Estimates for ideal, clean interfaces

With estimated r2SCAN+rVV10, we obtain for I4/mcm Mo2B(001) on Fm-3m LiCl(100) (remark: this method failed a lab check: work of separation) a work of separation of 0.55 J/m². Calculations on P63/mcm Hf5Ge3(10-10) on Fm-3m KH(110) with estimated r2SCAN+rVV10 (remark: this method failed a lab check: work of separation) yield a work of separation of 1.31 J/m². With estimated r2SCAN+rVV10, we obtain for hexagonal MoC (10-10) grown on orthorhombic Cu3Ge (100) a work of separation of 2.89 J/m². Calculations on cubic V3Si (100) grown on tetragonal CoPt (001) with estimated r2SCAN+rVV10 yield a work of separation of 4.67 J/m². With estimated r2SCAN+rVV10, we obtain for Cmcm InPO4(011) on Cmcm NaAlF4(010) a work of separation of 0.38 J/m². With estimated r2SCAN+rVV10, we obtain for orthorhombic Cr3C2 (101) grown on hexagonal MoS2 (0001) (remark: this method failed a lab check: work of separation) a work of separation of 1.11 J/m². With estimated r2SCAN+rVV10, we obtain for I4/mcm Ta2B(001) on P4mm BaTiO3(100) (remark: this method failed a lab check: work of separation) a work of separation of 3.45 J/m². With estimated r2SCAN+rVV10, we obtain for cubic Li2Te (111) grown on cubic KH (100) a work of separation of 0.42 J/m². Calculations on tetragonal In (110) grown on cubic Ca2Ta2O7 (100) with estimated r2SCAN+rVV10 (remark: this method failed a lab check: work of separation) yield a work of separation of 0.81 J/m². Calculations on cubic PrMg2 (111) grown on cubic SrMg (111) with estimated r2SCAN+rVV10 yield a work of separation of 1.61 J/m². Calculations on orthorhombic InS (101) grown on trigonal MgCl2 (0001) with estimated r2SCAN+rVV10 yield a work of separation of 0.24 J/m². Calculations on a K (110) coating on wurtzite-structured AlN (10−10) with estimated r2SCAN+rVV10 (remark: this method failed its lab check) yield a work of separation of 0.83 J/m².